Lu3Sc/SiO2 gate stack by ML-r²SCAN (remark: a learned potential made the glass) → unrelaxed work of separation 3.9 J/m²
W3Ga/ZrO2 gate stack, with 7 O/nm² at the interface by ML-r²SCAN (remark: a learned potential made the glass) → unrelaxed work of separation 2.6 J/m²
Ir3Al on amorphous HfO2 with 2 O/nm² between them by ML-r²SCAN (remark: a learned potential made the glass) → unrelaxed work of separation 2.8 J/m²
WPd/SiO2 gate stack by ML-r²SCAN (remark: a learned potential made the glass) → unrelaxed work of separation 0.6 J/m²
crystalline Hf3TaC4 on amorphous ZrO2 with 2 O/nm² between them by ML-r²SCAN (remark: a learned potential made the glass) → unrelaxed work of separation 4.1 J/m²
Ti3Au/ZrO2 gate stack by ML-r²SCAN (remark: a learned potential made the glass) → unrelaxed work of separation 3.8 J/m²
largely disordered La/HfSiO4 gate stack by ML-r²SCAN (remark: a learned potential made the glass) → unrelaxed work of separation 3.2 J/m²
SnSi3 on amorphous ZrO2 by ML-r²SCAN (remark: a learned potential made the glass) → unrelaxed work of separation 1.5 J/m²
RuV on amorphous ZrO2 by ML-r²SCAN (remark: a learned potential made the glass) → unrelaxed work of separation 3.0 J/m²
NbSb/ZrO2 gate stack, with 2 O/nm² at the interface by ML-r²SCAN (remark: a learned potential made the glass) → unrelaxed work of separation 1.8 J/m²
Ta3Mo/HfSiO4 gate stack, with 2 O/nm² at the interface by ML-r²SCAN (remark: a learned potential made the glass) → unrelaxed work of separation 2.0 J/m²
crystalline TaAlN2 on amorphous ZrO2 by ML-r²SCAN (remark: a learned potential made the glass) → unrelaxed work of separation 2.7 J/m²
Pd3Ba/Al2O3 gate stack, with 2 O/nm² at the interface by ML-r²SCAN (remark: a learned potential made the glass) → unrelaxed work of separation 1.8 J/m²
NbTa/ZrO2 gate stack, with 2 O/nm² at the interface by ML-r²SCAN (remark: a learned potential made the glass) → unrelaxed work of separation 3.6 J/m²
crystalline OsRu/HfO2 gate stack by ML-r²SCAN (remark: a learned potential made the glass) → unrelaxed work of separation 1.6 J/m²
Lu3Si/HfSiO4 gate stack, with 4.5 O/nm² at the interface by ML-r²SCAN (remark: a learned potential made the glass) → unrelaxed work of separation 3.0 J/m²
crystalline NbZr/Al2O3 gate stack by ML-r²SCAN (remark: a learned potential made the glass) → unrelaxed work of separation 3.7 J/m²
largely disordered Al3Pt on amorphous HfO2 by ML-r²SCAN (remark: a learned potential made the glass) → unrelaxed work of separation 2.5 J/m²
crystalline Zr3ScN4/ZrO2 gate stack by ML-r²SCAN (remark: a learned potential made the glass) → unrelaxed work of separation 2.5 J/m²
crystalline WYN2 on amorphous ZrO2 with 7 O/nm² between them by ML-r²SCAN (remark: a learned potential made the glass) → unrelaxed work of separation 3.9 J/m²
CoBa/HfSiO4 gate stack by ML-r²SCAN (remark: a learned potential made the glass) → unrelaxed work of separation 2.0 J/m²
crystalline Be3Mg/HfO2 gate stack, with 7 O/nm² at the interface by ML-r²SCAN (remark: a learned potential made the glass) → unrelaxed work of separation 3.3 J/m²
Ru3Bi/HfO2 gate stack by ML-r²SCAN (remark: a learned potential made the glass) → unrelaxed work of separation 0.2 J/m²
crystalline HfZr/SiO2 gate stack by ML-r²SCAN (remark: a learned potential made the glass) → unrelaxed work of separation 3.3 J/m²
AuIr/Al2O3 gate stack by ML-r²SCAN (remark: a learned potential made the glass) → unrelaxed work of separation 0.6 J/m²
ReNb/Al2O3 gate stack by ML-r²SCAN (remark: a learned potential made the glass) → unrelaxed work of separation 2.7 J/m²
Y3Rh/Al2O3 gate stack, with 4.5 O/nm² at the interface by ML-r²SCAN (remark: a learned potential made the glass) → unrelaxed work of separation 3.3 J/m²
crystalline HfC/HfSiO4 gate stack, with 2 O/nm² at the interface by ML-r²SCAN (remark: a learned potential made the glass) → unrelaxed work of separation 2.1 J/m²
largely disordered PtTi/HfO2 gate stack by ML-r²SCAN (remark: a learned potential made the glass) → unrelaxed work of separation 4.0 J/m²
crystalline Hf3YC4/HfO2 gate stack by ML-r²SCAN (remark: a learned potential made the glass) → unrelaxed work of separation 3.6 J/m²
LaSn/HfSiO4 gate stack by ML-r²SCAN (remark: a learned potential made the glass) → unrelaxed work of separation 1.9 J/m²
GaZr on amorphous SiO2 by ML-r²SCAN (remark: a learned potential made the glass) → unrelaxed work of separation 1.1 J/m²